Rough figures, taken from calculations and perturbed at random

The Sc_Hf-Ta_Hf complex in baddeleyite-type HfO2 was studied in approximate HSE06, where its E_bind for Sc_Hf (q = -1) + Ta_Hf (q = +1) → (Sc_Hf-Ta_Hf) (q = 0) (energy cost of separating the pair) equals 0.32 eV.